# Learned estimates of DFT results for materials that may not exist

ML-r2SCAN and r2SCAN+rVV10 run on BiAlBr₆ in P1̄, No. 2 finished: static dielectric constant κ = 8.4
ML-r2SCAN+rVV10 run on Ag₂MgSnTe₂Se₂ in C2, No. 5 finished: static dielectric constant κ = 11.1
ML-DFT (r2SCAN) run on BeSrGe₂P₄ in I4̄, No. 82 finished: static dielectric constant κ = 15.8
ML-hybrid DFT (HSE06) run on LaYNb₂O₈ in P2/c, No. 13 finished: static dielectric constant κ = 20.2
ML-r2SCAN+U and HSE06 run on NiTiO₃ in P4̄3m, No. 215 finished: static dielectric constant κ = 17.4
ML-r2SCAN+U and HSE06 run on Ca4Mn5Fe3O18 in P-6 finished: static dielectric constant κ = 15.2
ML-r2SCAN+U, with HSE06's ε∞ run on Ga₃CoO₆ in P3̄m1, No. 164 finished: static dielectric constant κ = 10.3
ML-DFT (r2SCAN) run on H₃₀C₁₈S₄O₃ in P2₁, No. 4 finished: static dielectric constant κ = 3.73
ML-r2SCAN+rVV10 run on Ba₃ZrS₅ in P4/mmm, No. 123 finished: static dielectric constant κ = 32.4
ML-r2SCAN and r2SCAN+rVV10 run on SrGa₂Te₄ in P4̄3m, No. 215 finished: static dielectric constant κ = 12.2
ML-r2SCAN and r2SCAN+rVV10 run on La4N2Se2S in C2/m finished: static dielectric constant κ = 19.2
ML-r2SCAN+U and HSE06 run on KZr(HSbO3)2 in P-1 finished: static dielectric constant κ = 12.0